Machine-learning estimates for possibly hypothetical materials (not first-principles results)

Hf2ReZn (Fm-3m, #225) was studied in ML-r²SCAN, where its bulk modulus B_0 equals 169 GPa.
Within ML-r²SCAN, Ba2Pt4Ga3Sb (P-4m2, #115) is found to have a bulk modulus B_0 of 91 GPa.